## ordered Ti<sub>5</sub>Si<sub>0.75</sub>Ge<sub>2.25</sub>N [Cm]
ML-r2SCAN results
formation energy: -1.01 eV atom⁻¹

## glassy TiO<sub>2</sub>-WO<sub>3</sub>-Bi<sub>2</sub>O<sub>3</sub> (molar ratio 76.2:18:5.8)
ML-r²SCAN with HSE06's shift results
remark: a learned potential made the glass; this method failed a lab check
estimated Tauc gap: 3.85 eV

## Ti<sub>3</sub>Zn<sub>2</sub>C<sub>2</sub> [P-3m1]
ML-r2SCAN results
K<sub>0</sub>: 134 GPa

## RbMgCl3·6H2O [C2/c]
ML-r2SCAN results
valence-band hole effective mass: 11.2 mₑ

## Be<sub>3</sub>InSb<sub>3</sub> [Cmce]
ML-r2SCAN results
shear modulus μ: 28.7 GPa

## SrAg<sub>5</sub>(10-10) on MgF<sub>2</sub>(101), lattice match 4
ML-r²SCAN+rVV10 results
remark: this method failed a lab check
ideal work of separation (W<sub>sep</sub>): 0.65 J/m^2

## RbAm<sub>4</sub>InTe<sub>4</sub> [P2/m], (001) face
ML-PBEsol results
E<sub>surf</sub>: 0.33 J/m^2

## WB<sub>2</sub>/β-Ga<sub>2</sub>O<sub>3</sub>(001) Schottky contact
ML-r²SCAN with HSE06 band edges results
remark: this method failed a lab check
electron Schottky barrier: 0.29 eV

## BaTe(100) on top of Cu<sub>2</sub>ZnSnS<sub>4</sub>(001), lattice match 3
ML-r²SCAN+rVV10 with HSE06 band edges results
ΔE<sub>v</sub> (BaTe relative to Cu<sub>2</sub>ZnSnS<sub>4</sub>): -0.06 eV

## ZnU2O6(10-10) slab [P321], from the bulk band edges
ML-HSE06 results
ionisation energy: 6.67 eV

## Ni<sub>16</sub>O<sub>15</sub>(OH)<sub>2</sub> [P-3m1]
ML-HSE06 results
ε<sub>∞</sub>: 4.59

## Sr<sub>2</sub>GaSiP [P2<sub>1</sub>/m], substitutional iridium impurity at the strontium site, under the most favorable growth conditions for the defect
ML-r²SCAN+rVV10 with HSE06 band edges results
remark: further charges may be stable
midgap formation energy: 3.65 eV